Machine-learning estimates, not calculations

| compound | space group | case | functional | result |
|---|---|---|---|---|
| β-Ga2O3 | - | F on O's site next to P on Ga's site | ML-predicted HSE06 | binding energy (positive if they attract) (Fermi level at the host's own trapped hole's level) -0.9 eV |
| bixbyite In2O3 | - | first-neighbour pair formed by P occupying one In site and a single Ca atom replacing In | ML-predicted HSE06 | binding energy for all-neutral constituents 3.07 eV |
| rock-salt MgO | - | Al on Mg's site next to Be on Mg's site | ML-HSE06 | charge-conserving binding energy for Al_Mg(+1) + Be_Mg(-1) → Al_Mg–Be_Mg(0) 0.58 eV |
| InGaZnO4 | P2/m | substitutional W on the In site directly beside W occupying one In site, an ordered alloy | ML-predicted HSE06 | binding energy, neutral complex from neutral partners -0.06 eV |
| wurtzite ZnO | - | complex of Ca on the Zn sublattice and Sn substituting for Zn at nearest-neighbour separation | surrogate HSE06 | binding energy for Ca_Zn(0) + Sn_Zn(+2) → Ca_Zn–Sn_Zn(+2) 0.08 eV |
| Si2N2O | Cmc21 | C interstitial in the first coordination shell of the Ca_Si substitutional defect | surrogate HSE06 | neutral binding energy 3.68 eV |
| monoclinic HfO2 | - | interstitial iron beside substitutional tungsten on the hafnium sublattice | ML-HSE06 | reaction energy gain for W_Hf(0) + Fe_i(+1) → W_Hf–Fe_i(+1) 0.42 eV |
| bulk hexagonal BN | - | complex of Re on the B sublattice and Y at a site normally held by B at nearest-neighbour separation | ML-estimated HSE06 | binding energy for Re_B(0) + Y_B(0) → Re_B–Y_B(0) 0.86 eV |
| alpha-quartz SiO2 | P3221 | Y_Si substitution next to an extra, interstitial Be atom | ML-estimated HSE06 | binding energy of the -1 complex 0.64 eV |
| In0.5Ga0.5As, with In and Ga in alternate (001) planes (the real alloy is mostly random) | - | nearest-neighbor pair of a Ti_Ga substitution and an O_As substitution | ML-predicted HSE06 | binding energy (positive if they attract) (O_As(+1) + Ti_Ga(+1) + 2 e⁻ → O_As–Ti_Ga(0)) 0.29 eV |
| monoclinic ZrO2 | - | complex of Ba in place of one Zr atom and a Sc_Zr substitution | surrogate HSE06 | binding energy of the pair in charge state 0 0.92 eV |
| zinc-blende CdTe | - | substitutional yttrium on the cadmium sublattice paired with a sodium interstitial | surrogate HSE06 | binding energy (positive if they attract) (Fermi level at the conduction band's bottom) -0.27 eV |
| hafnon (HfSiO4) | - | complex of Cu at a Si site and Ti replacing a Hf atom | ML-HSE06 | fixed-charge binding energy (q = 0) 0.5 eV |
| rutile SnO2 | - | substitutional F on the O site immediately neighbouring a single Ca atom replacing Sn | surrogate HSE06 | fixed-charge binding energy (q = -1) 1.49 eV |
| wurtzite GaN | P63mc | nearest-neighbor pair of Ti on the Ga site and substitutional Ge on the Ga sublattice | ML-estimated HSE06 | E_B (neutral) 0.04 eV |
| C | Fd-3m | nearest-neighbor pair of a C_i interstitial and oxygen in place of one carbon atom | estimated HSE06 | binding energy of the -2 complex 4.83 eV |